Estimates, from a fitted model

# ML-estimated band-gap energy [electronvolts]; ML-estimated room-temperature thermal conductivity [W/(cm K)]; ML-estimated Debye temperature [kelvins]; ML-estimated shear modulus μ [GPa]; ML-estimated Young modulus [GPa]
LiCrTe2O6, 2.79, 0.0152, 330, 31.8, 77
Ag2SrSi0.7Sn0.3S4, 1.99, 0.00482, 224, 18.4, 48
Al3CuAg2Se6, 2.60, 0.0079, 230, 20.9, 57
Cs2PbCl5.8Br0.2, 2.99, 0.0054, 123, 5.5, 14
ordered CsLuTe0.5S1.5 (C2/c), 2.98, 0.0124, 194, 22.7, 57
Ba0.3Sr0.7LiSb, 1.22, 0.0163, 250, 26.2, 60
Cs0.3Tl0.7PrS2, 2.28, 0.0087, 198, 22.2, 57
Hg3BrNO4, 2.91, 0.0088, 139, 11.5, 31